ML-DFT-r2SCAN gives monoclinic Mg$_8$PtAs$_2$ (magnesium platinum arsenide) (C2/m, no. 12) a volume-specific absorption cross-section σ$_{abs}$/V of a small sphere in H₂O (700–1350 nm) of 5.7 μm²/μm³.